Machine-learning estimates, not calculations

crystal & system & theory & remark & ε(+3/+2) above the valence band maximum [eV] \\
\hline
diamond & complex of substitutional P on the C sublattice and a Mn interstitial & ML-HSE06 & shallow levels aren't counted & 0.85 \\